an ML model of a dielectric-dependent hybrid + spin-orbit coupling gives the junction between β-Ga₁.₇₅Al₀.₂₅O₃ and β-Al₁.₂₅In₀.₂₅Ga₀.₅O₃ grown on β-In₀.₂₅Ga₁.₇₅O₃(2̄01) (remark: this method failed a lab check) a conduction-band offset (β-Al₁.₂₅In₀.₂₅Ga₀.₅O₃ minus β-Al₀.₂₅Ga₁.₇₅O₃) of 0.6 eV.

ML-r²SCAN+rVV10 with HSE06 band edges predicts that a Li substitutional on Cd (LiCd) in Cd₂BeSe₃ (Imm2, no. 44) (remark: further charges may be stable) has an ε(0/-1) − E_v of 0.2 eV.

ML-r²SCAN with HSE06 band edges predicts that the interface between Lu₃Si₅ and GaN(0001̄) (remark: this method failed a lab check) has an n-type Schottky barrier of 0.0 eV.

ML-r²SCAN with HSE06 band edges gives Tb on Er's site in KErO2 (R-3m) (in the growth that favours it most) (remark: further charges may be stable) a formation energy with the Fermi level at midgap of 0.0 eV.

ML-r2SCAN predicts that Ga₂Ti₂Sn₂O₉ (Pbam, no. 55) has a ΔE_f of -2.3 eV atom⁻¹.

ML-r2SCAN predicts that a (201)-oriented surface of Hf₂In₅ (P4/mbm, no. 127) has a work function of 4.2 eV.

ML-HSE06 gives the (010) surface of KCdPO4·H2O (Pmn21) (from the bulk band edges) an ionization energy of 6.3 eV.

ML-r2SCAN predicts that a (101)-oriented surface of PrRh₂Al₂ (I4/mmm, no. 139) has a surface energy γ of 1.7 J m-2.

ML-r²SCAN+rVV10 gives Ge₁₁H₆SO₄F₆ (R3̄m, no. 166) an electron effective mass of 1.1 m₀.

ML-r²SCAN with HSE06 band edges predicts that a N substitutional on O (NO) in strontium tungstate (I4₁/a, no. 88) (remark: further charges may be stable) has an ε(0/-1) − E_v of 2.5 eV.

ML-r²SCAN with hybrid band edges gives a single-layer MoS₂ channel with an a-Si₀.₇Hf₀.₃O₂ dielectric (remark: a learned potential made the glass; this method failed a lab check) a conduction band offset (CBO, Si₀.₇Hf₀.₃O₂ relative to MoS₂) of 2.8 eV.

ML-HSE06 gives InAlS2 (P-1) an estimated E_g of 1.1 eV.

ML-r²SCAN with HSE06 band edges gives a P substitutional on S (PS) in Mg₂SeS (P3m1, no. 156) (remark: further charges may be stable) an ε(+1/0) − E_v of 0.9 eV.

ML-r²SCAN+rVV10 gives monolayer BiOCl on IrO2(110) an unrelaxed work of separation W_sep of 0.8 J m-2.

ML-r²SCAN with HSE06 band edges gives Cu vacancy in SrCuP (P63/mmc) (remark: further charges may be stable) an ε(0/-1) − E_v of 0.0 eV.

ML-r²SCAN+rVV10 gives Si₀.₅₂Ca₀.₃₆B₀.₁₂OxNy glass (N/(N+O) = 0.6) (remark: a learned potential made the glass) a modulus of elasticity of 111 GPa.

ML-DD-RSH-CAM predicts that a Pm substitutional on Sr (PmSr) in Sr₃Ga₂O₆ (I4/mmm, no. 139) (remark: further charges may be stable; 4f levels left out) has an ε(+1/0) − E_v of 4.2 eV.

ML-HSE06 + spin-orbit coupling gives the junction between In₀.₅Al₀.₃₁₂₅Ga₀.₁₈₇₅As and Ga₀.₈₁₂₅In₀.₁₈₇₅As grown on GaAs(001) (remark: this method failed a lab check) a conduction-band offset (In₀.₁₈₇₅Ga₀.₈₁₂₅As minus In₀.₅Al₀.₃₁₂₅Ga₀.₁₈₇₅As) of -0.1 eV.

ML-r²SCAN, quasi-harmonic to first order predicts that Cs2MnWS2N2 (I-4m2) has a r²SCAN orientation-averaged coefficient of linear thermal expansion at 300 K of 16 ppm/°C.

ML-r²SCAN with hybrid band edges predicts that a single-layer MoS₂ channel with an a-Al₂Sr₂O₅ dielectric (remark: a learned potential made the glass; this method failed a lab check) has a conduction band offset (CBO, Al₂Sr₂O₅ relative to MoS₂) of 3.4 eV.

ML-r2SCAN gives Tl in Ni at 700 K a free energy of grain boundary segregation of -1.0 eV.

ML-r²SCAN+rVV10 gives BaCaMgP₂ (Cmc2₁, no. 36) an estimated E_g of 1.2 eV.

ML-r2SCAN gives Nb₄Ge₃ (I4̄3d, no. 220) a ΔE_f of -0.4 eV atom⁻¹.

ML-r2SCAN gives the interface between La and GaSb(001) an interface energy E_int of -3.6 J m-2.

ML-r²SCAN+rVV10 predicts that Sc₃Se (Im3̄m, no. 229) has an unscreened plasma frequency of 2.3 eV.

ML-G0W0 with spin-orbit coupling gives Ba₂La₂Y₆Ag₂Te₁₅ (P2₁/m, no. 11) an estimated E_g of 1.2 eV.

an ML model of a dielectric-dependent hybrid + spin-orbit coupling gives β-Al0.75In0.5Ga0.75O3/β-Al0.75Ga1.25O3 on β-In0.25Ga1.75O3(010) (remark: this method failed a lab check) a valence-band offset (β-Al₀.₇₅In₀.₅Ga₀.₇₅O₃ minus β-Al₀.₇₅Ga₁.₂₅O₃) of 0.0 eV.

ML-r2SCAN predicts that VIr₉Si₂ (P4/mmm, no. 123) has a ΔE_f of -0.4 eV atom⁻¹.

ML-r2SCAN gives amorphous B68Si24Sr8 oxide (remark: a learned potential made the glass) a total dielectric constant (electronic + ionic) of 4.5.

ML-r²SCAN+rVV10 predicts that single-layer antimonene/Ag(111) has an unrelaxed work of separation W_sep of 0.9 J m-2.

ML-DD-RSH-CAM predicts that a vanadium substitutional on Sc in Ba₂La₂₁Sc₃RuO₄₂ (C2, no. 5) (remark: further charges may be stable) has an ε(0/-1) − E_v of 3.0 eV.

ML-r²SCAN+rVV10 with HSE06 band edges gives the hexagonal NbN(101̄0)/orthorhombic PbO(100) interface (remark: this method failed a lab check) an n-type Schottky barrier of 2.4 eV.